Values estimated by a neural network (not calculations)

According to ML-r2SCAN with HSE06 band edges, the point defect V_S in monoclinic Cu2CdRh2S5 (Cm) (in the growth that favours it most) (remark: further charges may be stable) has a midgap formation energy of 1.54 eV. According to an ML model of the study of a defect (r2SCAN+rVV10, against HSE06's band edges, with one trapped carrier's self-interaction removed), the point defect P_Se in rhombohedral LiNdSe2 (R-3m) (remark: further charges may be stable) has a defect formation energy at mid-gap under the most favorable growth conditions of 1.19 eV. According to an ML model of the study of a defect (r2SCAN+rVV10, against HSE06's band edges), interstitial V in Ba2Cu2S3 (C2/m) (remark: further charges may be stable) has a defect formation energy at mid-gap under the most favorable growth conditions of 2.76 eV. According to ML-r2SCAN with HSE06 band edges, the point defect In_Zn in kesterite-type Ag2ZnGeSe4 (in the growth that favours it most) (remark: further charges may be stable) has a midgap formation energy of 0.21 eV. According to an ML model of the study of a defect (r2SCAN, against HSE06's band edges), the point defect H_i in tetragonal AgZnAuSiTe4 (I-4) (remark: further charges may be stable) has a defect formation energy at mid-gap under the most favorable growth conditions of 1.57 eV. At the ML-r2SCAN with HSE06 band edges level, a vanadium-on-indium substitution in rhombohedral InAlAs2 (R3m) (in the growth that favours it most) (remark: further charges may be stable) shows a midgap formation energy of 1.17 eV. At the ML model of the study of a defect (r2SCAN, against HSE06's band edges) level, the point defect La_Ba in monoclinic Ba2SrBeO4 (P21/c) (remark: further charges may be stable) shows a defect formation energy at mid-gap under the most favorable growth conditions of -1.12 eV. According to an ML model of the study of a defect (r2SCAN+rVV10, against HSE06's band edges), the point defect H_i in trigonal TmCu3I3Br3 (P-31m) (remark: further charges may be stable) has a defect formation energy at mid-gap under the most favorable growth conditions of 1.23 eV. According to ML-r2SCAN with HSE06 band edges, the point defect Br_S in zincblende MgS (in the growth that favours it most) (remark: further charges may be stable) has a midgap formation energy of -0.31 eV. According to ML-r2SCAN with HSE06 band edges, the point defect N_Sb in cubic Pa3Rh3Sb4 (I-43d) (in the growth that favours it most) (remark: further charges may be stable) has a midgap formation energy of 3.81 eV. According to ML-r2SCAN+rVV10 with HSE06 band edges, Sc on In's site in ScInS2 (C2/c) (in the growth that favours it most) (remark: further charges may be stable) has a midgap formation energy of 1.76 eV. According to ML-r2SCAN with HSE06 band edges, the point defect Se_P in triclinic RuSi4P4 (P1) (in the growth that favours it most) (remark: further charges may be stable) has a midgap formation energy of 0.69 eV. According to ML-r2SCAN with HSE06 band edges, the point defect Co_Ni in orthorhombic AgNiSbS3 (P212121) (in the growth that favours it most) (remark: further charges may be stable) has a midgap formation energy of 0.55 eV. According to ML-r2SCAN with HSE06 band edges, the point defect N_Sb in half-Heusler TaRuSb (in the growth that favours it most) (remark: further charges may be stable) has a midgap formation energy of 6.69 eV. At the ML-r2SCAN+rVV10 with HSE06 band edges level, the point defect As_P in orthorhombic CsSrP (Pnma) (in the growth that favours it most) (remark: further charges may be stable) shows a midgap formation energy of 0.13 eV. According to ML-r2SCAN with HSE06 band edges, the point defect H_i in half-Heusler TmPtSb (in the growth that favours it most) (remark: further charges may be stable) has a midgap formation energy of 1.69 eV. At the ML model of the study of a defect (r2SCAN, against HSE06's band edges) level, the point defect N_O in rhombohedral Zn2Ga2O5 (R3m) (remark: further charges may be stable) shows a defect formation energy at mid-gap under the most favorable growth conditions of 2.05 eV. According to ML-r2SCAN with HSE06 band edges, the point defect N_O in monoclinic Bi2PdZrO6 (C2) (in the growth that favours it most) (remark: further charges may be stable) has a midgap formation energy of 3.22 eV. According to ML-r2SCAN with HSE06 band edges, a silver antisite on the beryllium site in tetragonal Be3Si5Ag6Ge2S20 (I-42m, #121) (at the defect's most favorable μ limit) (remark: further charges may be stable) has a midgap formation energy of -0.21 eV. At the ML-r2SCAN with HSE06 band edges level, Si on B's site in CuBSeS (Cc) (in the growth that favours it most) (remark: further charges may be stable) shows a midgap formation energy of 1.79 eV. At the ML-r2SCAN with HSE06 band edges level, Ca on S's site in CaZr(SO4)3 (P-1) (in the growth that favours it most) (remark: further charges may be stable) shows a midgap formation energy of 4.73 eV. According to ML-r2SCAN with HSE06 band edges, the point defect Ba_K in monoclinic K2CO3 (C2/c) (in the growth that favours it most) (remark: further charges may be stable) has a midgap formation energy of -0.13 eV. At the ML-r2SCAN+rVV10 with HSE06 band edges level, the point defect V_As in orthorhombic Al4AsP3 (Amm2) (in the growth that favours it most) (remark: further charges may be stable) shows a midgap formation energy of 2.75 eV. According to ML-r2SCAN with HSE06 band edges, the point defect Np_i in monoclinic NaNp2Tl3Te3Se3 (C2/m) (in the growth that favours it most) (remark: further charges may be stable) has a midgap formation energy of 2.07 eV.